Surrogate-model predictions

PrBr<sub>3</sub>(10-10) (P6<sub>3</sub>/m)/BaO<sub>2</sub>H<sub>2</sub>(001) (P2<sub>1</sub>/c) interface by surrogate r2SCAN+rVV10 => ideal work of separation 0.42 J/m²
HfRu(110) (Pm-3m)/Mo<sub>3</sub>Ge(110) (Pm-3n) interface by surrogate r2SCAN+rVV10 => ideal work of separation 4.43 J/m²
RhTe(10-11) (P6<sub>3</sub>/mmc)/ZrIr<sub>3</sub>(100) (Pm-3m) interface by surrogate r2SCAN+rVV10 => ideal work of separation 3.21 J/m²
MoB(001) (I4<sub>1</sub>/amd)/Ge<sub>2</sub>Sb<sub>2</sub>Te<sub>5</sub>(0001) (P-3m1) interface by surrogate r2SCAN+rVV10 (remark: this method failed a lab check: work of separation) => ideal work of separation 1.02 J/m²
Ca<sub>4</sub>Al<sub>6</sub>O<sub>13</sub>(100) (I-43m)/K<sub>2</sub>MgH<sub>4</sub>(001) (I4/mmm) interface by surrogate r2SCAN+rVV10 => ideal work of separation 0.75 J/m²
ZrSiSe(001) (P4/nmm)/RbAlF<sub>4</sub>(001) (P4/mbm) interface by surrogate r2SCAN+rVV10 (remark: this method failed a lab check: work of separation) => ideal work of separation 0.17 J/m²
I4/mmm In(101) on Pm-3m MgPd(100) by surrogate r2SCAN+rVV10 => ideal work of separation 2.83 J/m²
W<sub>5</sub>Si<sub>3</sub>(100) (I4/mcm)/MgTe<sub>2</sub>(100) (Pa-3) interface by surrogate r2SCAN+rVV10 (remark: this method failed a lab check: work of separation) => ideal work of separation 1.85 J/m²
TaN(10-10) (P-6m2)/SiC<sub>2</sub>N<sub>4</sub>(100) (Pn-3m) interface by surrogate r2SCAN+rVV10 (remark: this method failed a lab check: work of separation) => ideal work of separation 1.42 J/m²
PtF<sub>4</sub>(010) (Fdd2)/CdTe(111)B (F-43m) interface by surrogate r2SCAN+rVV10 => ideal work of separation 1.06 J/m²
Fm-3m YSb(100) on F-43m InP(110) by surrogate r2SCAN+rVV10 (remark: this method failed a lab check: work of separation) => ideal work of separation 0.61 J/m²
Pm-3m PaIr3(111) on Fm-3m Co(100) by surrogate r2SCAN+rVV10 => ideal work of separation 4.48 J/m²